Estimates for ideal, clean interfaces

## SrNb2O6(010) covered by Ta(110)
ML-estimated r2SCAN+rVV10 results
remark: this method failed a lab check: work of separation
work of separation W_sep: 2.2 J m⁻²